{"compound": "trigonal Y2ScZrO5N", "space_group": "P31m, no. 157", "system": "N_O defect", "method": "ML-r2SCAN with HSE06 band edges", "remark": "further charges may be stable", "transition level above valence band (+1/0) [eV]": 0.94}